A fitted model's guesses for possibly hypothetical materials (not calculations):

According to ML-r2SCAN+U, K2Ga3(SO4)3(OH)2·2H2O (space group Cmc2_1, #36) has a hole effective mass of 13.8 m_e. At the ML-r2SCAN level, Ba2YZnIn18Au2 (space group P4/mmm, #123) shows a G of 16.4 GPa. At the ML-r2SCAN+rVV10 level, monolayer BiOBr on AuAl2(111) shows an ideal work of separation (unrelaxed) of 0.33 J/m^2. According to ML-r2SCAN+rVV10 with HSE06 band edges, tetragonal Cu2CdSiTe4(110) covered by tetragonal Ba3SiO5(110), fit 2 has a valence band step from Cu2CdSiTe4 to Ba3SiO5 of -1.40 eV. According to ML-r2SCAN+rVV10, amorphous Si45Na34Al21 oxide (remark: a learned potential made the glass) has a formation energy of -2.88 eV atom⁻¹. According to ML-r2SCAN, a crystalline Ag3MoC4 gate electrode on HfO2, with 4.5 interfacial O atoms per nm² (remark: a learned potential made the glass) has a work of separation W_sep without relaxation of 2.69 J/m^2. According to ML-r2SCAN+rVV10, the BiScSe3(0 0 1) surface (space group P2/m, #10) has an ionization energy of 5.99 eV. According to ML-r2SCAN, the RbP3O8(01-12) surface (space group P-3, #147) has an ionization energy of 7.72 eV. According to ML-r2SCAN, Co3SnGa2 (space group C2, #5) has a plasma frequency of 2.31 eV. According to ML-r2SCAN, the LuUGe(0 0 1) surface (space group P4/nmm, #129) has an E_ads(S) from r2SCAN of -2.74 eV. According to ML-r2SCAN+rVV10, K2Sr3Si4W4O24 (space group R-3, #148) has an E_form of -2.84 eV atom⁻¹. At the ML-r2SCAN level, Os and Ba on each other's sites in K2BaOsO4 (space group I-4m2) (charge: 0) shows a formation energy of a pair of neighbouring anti-site defects of 5.32 eV. According to ML-r2SCAN+rVV10, orthorhombic Na2PtO2(001)/tetragonal CuGaS2(101) (remark: this method failed a lab check) has a work of separation of 0.61 J/m^2. At the ML-r2SCAN+rVV10 level, K2LiCdBr5 (space group Cmc2_1, #36) shows an effective mass of electrons of 0.45 m_e. At the ML-r2SCAN+rVV10 level, amorphous La86Sb8Ti5Zn1 oxide (remark: a learned potential made the glass) shows a Young's modulus of 80 GPa. At the ML-HSE06 level, hydrogen in an interstitial position in HgCdO2 (space group R-3m, #166) (remark: further charges may be stable) shows a (+1/0) thermodynamic transition level above the valence band edge of 1.83 eV. According to ML-r2SCAN, a dilute Ir solute in Pd (space group Fm-3m) has a solution energy referenced to the solute's elemental chemical potential of 0.46 eV. According to ML-r2SCAN+U, Ca2BiNiO6 (space group P21/m) has a G of 59 GPa. According to ML-r2SCAN+rVV10 with HSE06 band edges, P63/mmc Tc(10-11) on I4/m Ba2CaWO6(101) (remark: this method failed a lab check) has an electron barrier height of 0.83 eV. At the ML-r2SCAN level, the VRu3B(1 1 0) surface (space group Pm-3m, #221) shows an E_ads(F) from r2SCAN of -1.61 eV. At the ML-HSE06 level, NaAgTiO3 (space group C2/c) shows an optical permittivity ε_opt of 4.13. According to ML-r2SCAN, C18H15NO2 (space group P63cm) (temperature: 300) has an average lattice thermal conductivity κL at room temperature without isotope scattering (Boltzmann transport equation, r2SCAN) of 1.61 W/(m K). At the ML-r2SCAN level, YAgTe2 (space group P3m1, #156) (temperature: 300) shows an average lattice thermal conductivity κL at room temperature without isotope scattering (Boltzmann transport equation, r2SCAN) of 0.93 W/(m K). According to ML-r2SCAN+rVV10, the Re(0001)/FeSi-type CoSi(001) interface (remark: this method failed a lab check) has a work of separation of 4.38 J/m^2. According to ML-r2SCAN+rVV10 with HSE06 band edges, Cmcm Ta3N5(110) on Fddd SrN6(011), fit 2 has a valence band step from SrN6 to Ta3N5 of 1.18 eV. According to ML-r2SCAN+rVV10 with HSE06 band edges, the 1L-PtTe2/ZrSiS interface (remark: this method failed a lab check) has an electron barrier height of 0.85 eV. According to ML-r2SCAN+rVV10, CsAlSi3P4 (space group P2_1/m, #11) has a mean linear CTE at room temperature of 9.5 ppm/°C. At the ML-HSE06 with spin–orbit coupling level, the AlGaSb (Al content 12.5%)/In0.8125Al0.1875As0.75P0.25 heterojunction grown on In0.75Al0.25As(001) (remark: this method failed a lab check) shows a valence band step from In0.8125Al0.1875As0.75P0.25 to Al0.125Ga0.875Sb of 0.86 eV. At the ML-r2SCAN with HSE06's shift level, melt-quenched amorphous HfZrLuSiOx (Hf:Zr:Lu:Si = 74:16:7:3) (remark: a learned potential made the glass; this method failed a lab check) shows an estimated optical band gap (Tauc) of 5.38 eV. At the ML-r2SCAN level, Be4AsH2N (space group Pnma, #62) shows an E_form of -0.38 eV atom⁻¹. At the ML-r2SCAN level, the Br15AgRh4(0 0 1) surface (space group P4/mmm, #123) shows an E_ads(H) from r2SCAN of -0.35 eV. According to ML-HSE06 with spin–orbit coupling, the InAlAs (In content 68.75%)/MgSe heterojunction grown on GaSb(110) (remark: this method failed a lab check) has a valence band step from MgSe to In0.6875Al0.3125As of 1.74 eV.